# Learned estimates of DFT results for materials that may not exist

With ML-r2SCAN, we obtain for OsGaTe (P21/c) a vibrational free energy (298 K) of -23 meV/atom.

With ML-r2SCAN, we obtain for Th3Cu2SiGeS10 (P1) an elastic constant (C12) of 38 GPa.

With ML-r2SCAN, we obtain for CaAgScTe3 (P21/m) a highest longitudinal phonon frequency at gamma of 240 cm-1.

With ML-r2SCAN, we obtain for TiAlZnCrCo4 (F-43m) a reflectance (dip in reflectance) of 53.0 %.

With ML-r2SCAN, we obtain for Ca3Al2Pb3 (Cmcm) a daylight through a 10 nm film of 17.7 %.

With ML-r2SCAN, we obtain for Ni6GeBi (Fm-3m) a volume of 12.3 Å³ per atom.

Calculations on K4Rb2BiAs (P-6m2) with ML-r2SCAN shifted to the HSE06 gap + spin-orbit coupling yield an onset of direct absorption at 1 per μm of 0.45 eV.

Calculations on Sr2Ni3Hg (Fmmm) with ML-r2SCAN yield a volume of 21.9 Å³ per atom.

Calculations on YbPt2Ag2 (I4/mmm) with ML-r2SCAN yield a wavelength (dip in reflectance) of 543 nm.

With ML-r2SCAN+rVV10, we obtain for HfSi2(021) on Nb2Se3(10-1) a contact potential of 0.14 eV.

With ML-r2SCAN, we obtain for ZnHo4 (R-3m) a bulk over shear modulus of 1.63.

With ML-r2SCAN, we obtain for rubidium rhodizonate (Fddd) a predicted least direct gap of 1.04 eV.

With ML-r2SCAN+U, we obtain for Cu2O(PO4) (I41/amd) a log moment slope with log volume of 0.17.

With ML-r2SCAN, we obtain for KNaAl2PbF12 (C2) a vibrational free energy (298 K) of 20 meV/atom.

Calculations on KSr2Cd2N3 (Pm) with ML-r2SCAN+rVV10 yield a predicted least direct gap of 0.61 eV.

Calculations on RbSbC2O6 (Pmn21) with ML-r2SCAN yield a hydrostatic bulk modulus of 22 GPa.